Machine-learning estimates, not calculations

Compound; Symmetry; System; Functional; Result
β-Ga2O3; -; lithium-chlorine pair (Li_{Ga}–Cl_{i}); ML-HSE; binding energy of the complex for Li_{Ga}^{-2} + Cl_{i}^{+1} → (Li_{Ga}-Cl_{i})^{-1} (positive if bound) 1.97 eV
B1 MgO; -; beryllium-carbon pair (Be_{Mg}–C_{O}); ML-predicted HSE; binding energy of the complex for EF at the VBM (positive if bound) 1.92 eV
quartz-type GeO2; -; vacancy-oxygen pair (V_{Ge}–O_{i}); ML-HSE; binding energy of the complex for V_{Ge}^{0} + O_{i}^{0} → (V_{Ge}-O_{i})^{0} (positive if bound) 2.51 eV
4H-SiC; P63mc; Bi on Si's site next to vanadium (V, which isn't a vacancy) on Si's site; surrogate HSE; binding energy of the complex for Bi_{Si}^{+1} + vanadium_{Si}^{-1} → (Bi_{Si}-vanadium_{Si})^{0} (positive if bound) 0.66 eV
rhombohedral LaAlO3; -; iron-lithium pair (Fe_{La}–Li_{La}); surrogate HSE; binding energy of the complex for Fe_{La}^{-2} + Li_{La}^{-2} → (Fe_{La}-Li_{La})^{-4} (positive if bound) -0.31 eV
polar orthorhombic HfO2; Pca2_1; silicon-cobalt pair (Si_{Hf}–Co_{i}); ML-estimated HSE; binding energy of the complex for Si_{Hf}^{0} + Co_{i}^{+2} → (Si_{Hf}-Co_{i})^{+2} (positive if bound) 1.17 eV
wurtzite GaN; -; yttrium-beryllium pair (Y_{Ga}–Be_{i}); ML-HSE; binding energy of the complex for EF at the CBM (positive if bound) 0.37 eV
α-quartz SiO2; P3_221; calcium-magnesium pair (Ca_{Si}–Mg_{Si}); estimated HSE; binding energy of the complex for Ca_{Si}^{-1} + Mg_{Si}^{-1} → (Ca_{Si}-Mg_{Si})^{-2} (positive if bound) 1.51 eV
Cu2O; Pn-3m; Al on Cu's site next to interstitial Ni; surrogate HSE; binding energy of the complex for EF at the VBM (positive if bound) -1.13 eV
cubic GaSb; -; gallium-lanthanum pair (Ga_{Sb}–La_{Ga}); ML-HSE; binding energy of the complex for EF at the CBM (positive if bound) 0.26 eV
wurtzite AlN; P63mc; Br on N's site next to interstitial vanadium (V, which isn't a vacancy); ML-predicted HSE; binding energy of the complex for Br_{N}^{0} + vanadium_{i}^{-1} → (Br_{N}-vanadium_{i})^{-1} (positive if bound) 1 eV
theta-Al2O3; C2/m; iodine-strontium pair (I_{O}–Sr_{Al}); estimated HSE; binding energy of the complex for neutral pair from neutral constituents (positive if bound) 6.4 eV
diamond cubic Si; Fd-3m; silver-sulfur pair (Ag_{Si}–S_{Si}); ML-predicted HSE; binding energy of the complex for neutral pair from neutral constituents (positive if bound) 2.43 eV
InGaZnO4; P2/m; cadmium-vacancy pair (Cd_{Ga}–V_{O}), ordered arrangement of the alloy atoms; ML-HSE; binding energy of the complex for neutral pair from neutral constituents (positive if bound) 2.63 eV
ceria (CeO2); Fm-3m; Cl on O's site next to In on Ce's site; ML-predicted HSE; binding energy of the complex for neutral pair from neutral constituents (positive if bound) 3.93 eV
cubic diamond (C); -; beryllium-fluorine pair (Be_{i}–F_{i}); ML-HSE; binding energy of the complex for EF at midgap (positive if bound) 1.92 eV
diamond-cubic Ge; Fd-3m; As on Ge's site next to Pt on Ge's site; ML-HSE; binding energy of the complex for As_{Ge}^{+1} + Pt_{Ge}^{-1} → (As_{Ge}-Pt_{Ge})^{0} (positive if bound) 0.59 eV
CuAu-I ordered InGaAs2; P-4m2; molybdenum-fluorine pair (Mo_{In}–F_{i}), ordered arrangement of the alloy atoms; estimated HSE; binding energy of the complex for neutral pair from neutral constituents (positive if bound) 0.93 eV
2H-WSe2; P6_3/mmc; arsenic-oxygen pair (As_{Se}–O_{Se}); estimated HSE; binding energy of the complex for EF at the CBM (positive if bound) 0.01 eV
monoclinic ZrO2; -; niobium-chromium pair (Nb_{Zr}–Cr_{i}); estimated HSE; binding energy of the complex for Nb_{Zr}^{-1} + Cr_{i}^{0} → (Nb_{Zr}-Cr_{i})^{-1} (positive if bound) 0.54 eV
wurtzite ZnO; P63mc; Ba on Zn's site next to interstitial Li; ML-estimated HSE; binding energy of the complex for neutral pair from neutral constituents (positive if bound) 0.14 eV
zinc-blende GaAs; F-43m; Te on As's site next to interstitial F; surrogate HSE; binding energy of the complex for Te_{As}^{+1} + F_{i}^{-1} → (Te_{As}-F_{i})^{0} (positive if bound) 0.44 eV
cubic Sc2O3; Ia-3; Sn on Sc's site next to interstitial Co; surrogate HSE; binding energy of the complex for Sn_{Sc}^{-1} + Co_{i}^{0} → (Sn_{Sc}-Co_{i})^{-1} (positive if bound) 0.52 eV
tungstenite (WS2); P6_3/mmc; sodium-manganese pair (Na_{W}–Mn_{i}); ML-predicted HSE; binding energy of the complex for Na_{W}^{-2} + Mn_{i}^{+1} → (Na_{W}-Mn_{i})^{-1} (positive if bound) 2.75 eV
h-BN; P63/mmc; C on N's site next to Zn on B's site; estimated HSE; binding energy of the complex for C_{N}^{-1} + Zn_{B}^{-1} → (C_{N}-Zn_{B})^{-2} (positive if bound) -1.42 eV
tetragonal SrTiO3; I4/mcm; Ca on Ti's site next to interstitial N; estimated HSE; binding energy of the complex for Ca_{Ti}^{0} + N_{i}^{+2} → (Ca_{Ti}-N_{i})^{+2} (positive if bound) 0.49 eV
HfSiO4; I41/amd; Ta on Hf's site next to interstitial H; ML-HSE; binding energy of the complex for Ta_{Hf}^{-2} + H_{i}^{-1} → (Ta_{Hf}-H_{i})^{-3} (positive if bound) 0.16 eV
sphalerite (ZnS); -; zirconium-zirconium pair (Zr_{Zn}–Zr_{Zn}); surrogate HSE; binding energy of the complex for Zr_{Zn}^{+1} + Zr_{Zn}^{+1} → (Zr_{Zn}-Zr_{Zn})^{+2} (positive if bound) 0.53 eV
sinoite (Si2N2O); -; sulfur-vacancy pair (S_{N}–V_{Si}); ML-predicted HSE; binding energy of the complex for EF at the VBM (positive if bound) 1.79 eV
hexagonal La2O3; P-3m1; defect pair of a gallium substitutional on lanthanum and an interstitial vanadium atom; estimated HSE; binding energy of the complex for Ga_{La}^{0} + vanadium_{i}^{+5} → (Ga_{La}-vanadium_{i})^{+5} (positive if bound) 1.2 eV